Estimates for ideal, clean interfaces

| Formula | Theory | Remark | W$_{sep}$ [J/m²] |
|---|---|---|---|
| cubic indium phosphide (110)/orthorhombic lanthanum yttrium oxide (001) | ML-estimated r2SCAN+rVV10 | - | 1.42 |
| P63/mmc V2AlC(0001) on Pm-3m ZrRh3(111) | ML-estimated r2SCAN+rVV10 | - | 5.91 |
| titanium disilicide (010) [Cmcm]/hexagonal YGa$_2$ (0001) | ML-estimated r2SCAN+rVV10 | - | 3.14 |
| cubic SrPd$_2$ (111)/cubic strontium chloride (110) | ML-estimated r2SCAN+rVV10 | this method failed a lab check: work of separation | 0.75 |
| cubic diiridium phosphide (111)/tetragonal bismuth oxytelluride (112) | ML-estimated r2SCAN+rVV10 | this method failed a lab check: work of separation | 1.46 |
| I-42d CuInTe2(103) on I41/amd CaCrO4(101) | ML-estimated r2SCAN+rVV10 | - | 0.69 |
| Imm2 SrSi6N8(100) on F-43m InAs(110) | ML-estimated r2SCAN+rVV10 | - | 1 |
| Fm-3m K2PtCl6(111) on P-3m1 MgAl2C2(0001) | ML-estimated r2SCAN+rVV10 | - | 0.93 |
| tetragonal dimolybdenum boride (001)/tetragonal tantalum phosphide (103) | ML-estimated r2SCAN+rVV10 | - | 4.22 |
| cubic LaMg$_2$ (100)/cubic yttrium dihydride (110) | ML-estimated r2SCAN+rVV10 | - | 1.71 |
| orthorhombic Ag$_2$BaSnS$_4$ (010)/cubic mercuric fluoride (111) | ML-estimated r2SCAN+rVV10 | - | 1.1 |
| orthorhombic nickel monoboride (111)/tetragonal thorium oxyselenide (001) | ML-estimated r2SCAN+rVV10 | this method failed a lab check: work of separation | 0.53 |
| Fm-3m RbI(110) on I-42d CuInSe2(101) | ML-estimated r2SCAN+rVV10 | - | 0.41 |
| P4/nmm CaHCl(001) on P21/c ZnAs2(100) | ML-estimated r2SCAN+rVV10 | - | 0.29 |
| hexagonal niobium nitride (10$\bar{1}$1)/orthorhombic calcium chloride (100) | ML-estimated r2SCAN+rVV10 | this method failed a lab check: work of separation | 0.98 |
| tetragonal dititanium nitride (110)/hexagonal palladium monotelluride (0001) | ML-estimated r2SCAN+rVV10 | - | 4.17 |